Values estimated by a neural network for materials that may not exist

Within ML-DFT (r2SCAN), Zr₆AlSn₂ (space group P6̄2m) is found to have a C_abs/V of a small sphere in water (700–1350 nm) of 4.68 μm²/μm³.
Within ML-DFT (r2SCAN), PdPt6Ag (space group P4/mmm) is found to have a C_abs/V of a small sphere in water (700–1350 nm) of 2.22 μm²/μm³.
Within ML-DFT (r2SCAN), Zr₂Ga₄FeNi₇Ru₂ (space group Fmmm) is found to have a C_abs/V of a small sphere in water (700–1350 nm) of 4.04 μm²/μm³.
Mg3InTe4 (space group R-3m) was studied in ML-DFT (r2SCAN), where its C_abs/V of a small sphere in water (700–1350 nm) equals 2.98 μm²/μm³.